Estimates, from a fitted model

Table. ML-estimated volume per atom [Å³].
C3 O6 Y2: 12.8
Gd1 Ge2 Ni1: 17.8
Br2 Ni5 O21 Pr6 S4: 14.1
Fe0.8Ga0.2Mn1.2Co0.7O4: 10.6
Eu0.75Ba0.25B6: 10.6
LaB2O4(OH): 10.4
As1 H9 Li2 O4: 9.5
As1 F1 Sr1 Zn1: 19.3
Ag1 Mo1 Nb1 O6: 12.8
CsNb3SnCl11: 26
Cd6 Cl2 Lu4 O31 Si6: 13.0
Cl2 Fe3 H4 K1 O12 P3: 12.5
Ba2 Ce2 Na6 O15 Te3: 15.3
B6 O12 Rb3 Rh1: 13.0
Cl5 F11 Sb2: 19.5
Ba2 Bi1 Er1 O6: 15.6
F2 H8 N1 O3 Ru1: 8.4
InNi1.82Rh0.18: 13.9
HgC5NH3Br2F2: 15.3
Ru1 S6 Zn2 [Fm-3m]: 17.5
Co1.8Cd0.2Te3O8: 14.6
C8 F5 K9 Mg6 S24: 23
Ba1 Ge1 Li2 O4: 13.0
NiBiSb0.85Sn0.15S4: 22